Calculated results with some random noise added

formula & case & functional & remark & result \\
\hline
4H-SiC & substitutional Ti on the Si sublattice next to interstitial F & approximate HSE06 & - & (+1/-1) level measured from the valence band maximum 0.98 eV \\
h-BN & 1NN complex of Mg substituting for B with Al occupying one B site & approximate HSE06 & Al_B–Mg_B(0) has rearranged away from the named sites; Al_B–Mg_B(-1) is lower with its parts further apart & 0/-1 charge-state transition energy above the VBM 1.95 eV \\
zinc-blende GaAs & substitutional Si on the Ga site paired with Sn occupying one Ga site at nearest-neighbour distance & approximate HSE06 & at or just beyond a band edge in HSE06 & transition level for +2/+1 relative to the VBM 1.48 eV \\
bulk 2H-WS2 & C_S-O_S complex & approximate HSE06 & C_S–O_S(-1) has its parts in two layers & -1/-2 level, VBM-referenced 2.33 eV \\